# Properties predicted by machine learning (not calculations)

ML-r2SCAN shifted to the HSE06 gap predicts that Na3Bi2PrS6 (No. 12) has an onset of direct absorption at 10 per μm of 3.40 eV.
ML-r2SCAN shifted to the HSE06 gap predicts that Mg<sub>2</sub>Mn<sub>3</sub>S<sub>8</sub> (C2/m) has an onset of direct absorption at 10 per μm of 1.72 eV.
ML-r2SCAN shifted to the HSE06 gap gives AlVO<sub>4</sub> (C2/m) an onset of direct absorption at 10 per μm of 4.16 eV.
ML-r2SCAN+rVV10 shifted to the HSE06 gap predicts that K<sub>2</sub>PdCl<sub>6</sub> (Fm-3m) has an onset of direct absorption at 10 per μm of 2.98 eV.
ML-r2SCAN shifted to the HSE06 gap gives Ca<sub>11</sub>Mn<sub>2</sub>N<sub>10</sub> (Cm) an onset of direct absorption at 10 per μm of 2.18 eV.
ML-r2SCAN shifted to the HSE06 gap gives Li3Y3SnF16 (P-4) an onset of direct absorption at 10 per μm of 8.87 eV.
ML-r2SCAN+rVV10 shifted to the HSE06 gap predicts that Mg<sub>5</sub>H<sub>20</sub>C<sub>15</sub>N<sub>2</sub>O<sub>6</sub> (P-1) has an onset of direct absorption at 10 per μm of 5.25 eV.
ML-r2SCAN shifted to the HSE06 gap + spin-orbit coupling predicts that Ac<sub>3</sub>La<sub>2</sub>Bi<sub>5</sub>Te<sub>2</sub>Se<sub>3</sub>O<sub>10</sub> (P1) has an onset of direct absorption at 10 per μm of 1.72 eV.